Surrogate-model predictions

Cmcm VB(111) on P21/c As2Se3(010) was studied in estimated r2SCAN+rVV10 (remark: this method failed a lab check: work of separation), where its ideal work of separation equals 1.8 J/m2.
Within estimated r2SCAN+rVV10, AgCd2GaS4(100) covered by BaSe(100) is found to have an ideal work of separation of 0.92 J/m2.
Within estimated r2SCAN+rVV10, fcc Co(100) covered by CuAl2(110) is found to have an ideal work of separation of 4.02 J/m2.
Within estimated r2SCAN+rVV10, Ni3P(110) covered by ScPd3(100) is found to have an ideal work of separation of 3.13 J/m2.
Within estimated r2SCAN+rVV10, BiPO4(10-10) covered by CaIr2P2(10-10) is found to have an ideal work of separation of 1.53 J/m2.
tetragonal HfO2(101) covered by Ba3Nb2O8(0001) was studied in estimated r2SCAN+rVV10, where its ideal work of separation equals 0.61 J/m2.
P6/mmm ThIr5(0001) on Pm-3m NbIr3(111) was studied in estimated r2SCAN+rVV10, where its ideal work of separation equals 5.77 J/m2.
Fd-3m YRh2(111) on Fd-3m LaRu2(111) was studied in estimated r2SCAN+rVV10, where its ideal work of separation equals 3.9 J/m2.